# Learned estimates of DFT results for materials that may not exist (not calculations)

With ML-HSE06 + SOC, we obtain for the Ga0.875Al0.125As/ZnSe0.625S0.375 heterojunction, coherently strained to (001)-oriented GaAs (remark: this method failed a lab check) a valence band offset ΔEv (positive if lower in ZnS0.375Se0.625) of 1.0 eV.
Calculations on AgK4Fr3S4 in Cmmm, #65 with ML-HSE06 yield a predicted VBM–CBM gap of 2.7 eV.
With ML-r2SCAN+rVV10, we obtain for rhombohedral RbYS2(0001)/orthorhombic BaSiN2(010) (remark: this method failed a lab check) a work of separation of 0.7 J/m².
Calculations on the TiN/InGaP2(001) metal-semiconductor junction with ML-r2SCAN yield an interfacial energy per unit area (γ_int) of 1.5 J/m².
With ML-r2SCAN+U, we obtain for Si2Ti2O7 in P2_12_12_1, #19 a me* of 17 mₑ.
Calculations on amorphous 35.9GeO2–33.7TiO2–21.7TeO2–8.7Nb2O5 (mol%) with ML-r2SCAN+rVV10 (remark: a learned potential made the glass) yield a formation energy E_f of -2.3 eV per atom.
With ML-r2SCAN, we obtain for amorphous Y81Ta13Sb6 oxide (remark: a learned potential made the glass) an energy of formation of -3.4 eV per atom.
With ML-r2SCAN with HSE06 band edges, we obtain for F incorporated on the O sublattice (F_O) in calcium pyrovanadate (Ca2V2O7) in P2_1/c, #14 (in the growth that favours it most) (remark: further charges may be stable) a formation energy (EF = Eg/2) of 0.4 eV.